# Predictions of a model fitted to DFT for known or invented materials (not first-principles results)

We ran ML-r2SCAN on LuW on amorphous HfSiO4 with 2 O/nm² between them (remark: a learned potential made the glass) and found that its work of adhesion Wad for rigid separation is 2.80 J/m².